Estimates for ideal, clean interfaces

InP(100) with a Co₂MnSn(100) overlayer by ML-predicted r2SCAN+rVV10 (remark: this method failed a lab check: work of separation) → work of separation 3.15 J/m²
Ti₂Se(010) with a SrSn(001) overlayer by ML-predicted r2SCAN+rVV10 → work of separation 1.7 J/m²
Ibam V6Si5(010) on Cmc21 MoP2(021) by ML-predicted r2SCAN+rVV10 → work of separation 3.67 J/m²
P63mc GaN(11-20) on I-4 Cu2ZnSnS4(001) by ML-predicted r2SCAN+rVV10 → work of separation 1.34 J/m²
V₂MoO₈(010) with a fcc Co(110) overlayer by ML-predicted r2SCAN+rVV10 (remark: this method failed a lab check: work of separation) → work of separation 2.36 J/m²
Mg₂SiO₄(100) with a Ni₃N(101̄1) overlayer by ML-predicted r2SCAN+rVV10 (remark: this method failed a lab check: work of separation) → work of separation 1.63 J/m²
AlF₃(101̄0) (rhombohedral trifluoride structure) with a Ca(111) overlayer by ML-predicted r2SCAN+rVV10 (remark: this method failed a lab check: a work of adhesion's change between two substrates) → work of separation 1.76 J/m²
R-3m HgIn(01-12) on P-3m1 MgI2(0001) by ML-predicted r2SCAN+rVV10 (remark: this method failed a lab check: work of separation) → work of separation 0.26 J/m²
CuSbS₂(001) with a TaNi₃(001) overlayer by ML-predicted r2SCAN+rVV10 (remark: this method failed a lab check: work of separation) → work of separation 1.93 J/m²
Mg₂GeO₄(111) with a ThRh₃(110) overlayer by ML-predicted r2SCAN+rVV10 (remark: this method failed a lab check: work of separation) → work of separation 2.3 J/m²
Xe(110) with a cubic C(111) overlayer by ML-predicted r2SCAN+rVV10 → work of separation 0.26 J/m²
TiO₂(101) (I4₁/amd) with a MgGeN₂(010) overlayer by ML-predicted r2SCAN+rVV10 → work of separation 1.12 J/m²
MgTe(101̄0) with a SiTe₂(0001) overlayer by ML-predicted r2SCAN+rVV10 (remark: this method failed a lab check: work of separation) → work of separation 0.26 J/m²
Ti₆O(0001) with a ThIr₅(101̄0) overlayer by ML-predicted r2SCAN+rVV10 → work of separation 5.97 J/m²
R-3m Bi4Se3(0001) on P-3m1 NiTe2(0001) by ML-predicted r2SCAN+rVV10 → work of separation 0.44 J/m²
BaAg₅(0001) with a BaNb₇O₉(001) overlayer by ML-predicted r2SCAN+rVV10 → work of separation 1.17 J/m²
TiW(110) [bcc (110)] with a Bi(011̄2) overlayer by ML-predicted r2SCAN+rVV10 → work of separation 2.51 J/m²
Pm-3m MgAg(110) on P63/mmc Cr2AlC(0001) by ML-predicted r2SCAN+rVV10 → work of separation 3.03 J/m²
CaSe(100) with a SrNbO₃(010) overlayer by ML-predicted r2SCAN+rVV10 (remark: this method failed a lab check: work of separation) → work of separation 1.48 J/m²
Sr₂Nb₂O₇(010) with a CaCl₂(110) overlayer by ML-predicted r2SCAN+rVV10 → work of separation 0.32 J/m²
P4/mmm CoPt(101) on P63/mmc Mo2GaC(0001) by ML-predicted r2SCAN+rVV10 → work of separation 4.99 J/m²
Ti₂O₃(0001) with a Mo₂N(100) overlayer by ML-predicted r2SCAN+rVV10 → work of separation 2.06 J/m²
I4/mmm TiGa3(112) on Fd-3m Ca2Ta2O7(100) by ML-predicted r2SCAN+rVV10 (remark: this method failed a lab check: work of separation) → work of separation 1.18 J/m²
Cr(110) with a MoB₂(101̄1) overlayer by ML-predicted r2SCAN+rVV10 → work of separation 4.91 J/m²